## WPdHgO6(10-10) (space group P312)
ML-r²SCAN results
valence band maximum below the vacuum level: 7.25 eV

## Sc2Se2S(001) (space group Fddd)
ML-r²SCAN+rVV10 results
valence band maximum below the vacuum level: 5.67 eV

## PbZr3O7 (space group P21/m), (001) surface
ML-r²SCAN results
valence band maximum below the vacuum level: 5.70 eV

## Ga2In4Al3P9(10-2) (space group P1)
ML-r²SCAN+rVV10 results
valence band maximum below the vacuum level: 5.64 eV

## SnSc2MgO6(01-12) (space group R-3)
ML-r²SCAN results
valence band maximum below the vacuum level: 6.04 eV

## Bi2SrLi2K2(0001) (space group R-3m)
ML-r²SCAN+rVV10 results
valence band maximum below the vacuum level: 1.97 eV

## InAsF6(01-12) (space group R-3m)
ML-r²SCAN results
valence band maximum below the vacuum level: 7.76 eV

## AuYTeO(011) (space group Cmcm)
ML-r²SCAN+rVV10 results
valence band maximum below the vacuum level: 4.68 eV